Estimates, from a fitted model

# ML-estimated thermal conductivity [W m⁻¹ K⁻¹]; ML-estimated Young modulus [gigapascals]
Cs4BeAs2: 0.65 15.2
Fd-3m O7Ru2Dy2: 3.82 221
CeTeH: 2.53 95
CsGdO2: 2.18 101
Eu3Cd2GaGe2P7: 2.58 85
AgTaTiO: 9.9 185
GdTe2: 15.2 72
Bi3Ir: 2.33 84